Estimates for ideal, clean interfaces

ML-estimated r2SCAN+rVV10 gives LuMg (111) [Pm-3m]/Al (111) [Fm-3m] a work of separation of 2.22 J/m².
ML-estimated r2SCAN+rVV10 predicts that ErAs (100) [Fm-3m]/TiN (100) [Fm-3m] has a work of separation of 1.06 J/m².
ML-estimated r2SCAN+rVV10 predicts that FeNi (001) [P4/mmm]/HfZrO4 (001) [P-1] [baddeleyite (001)] (remark: this method failed a lab check: work of separation) has a work of separation of 1.86 J/m².
ML-estimated r2SCAN+rVV10 gives Mo5Ge3 (110) [I4/mcm]/LiGa (110) [Fd-3m] a work of separation of 2.46 J/m².
ML-estimated r2SCAN+rVV10 predicts that In (110) [I4/mmm]/Co2FeAl (100) [Fm-3m] has a work of separation of 2.83 J/m².
ML-estimated r2SCAN+rVV10 predicts that Zr2Si (101) [I4/mcm]/ZnSe2 (110) [Pa-3] (remark: this method failed a lab check: work of separation) has a work of separation of 3.01 J/m².
ML-estimated r2SCAN+rVV10 gives NbB (010) [Cmcm]/Hf3Te2 (001) [I4/mmm] a work of separation of 1.77 J/m².
ML-estimated r2SCAN+rVV10 gives Ti (0001) [P6_3/mmc]/CuAu (001) [P4/mmm] a work of separation of 4.05 J/m².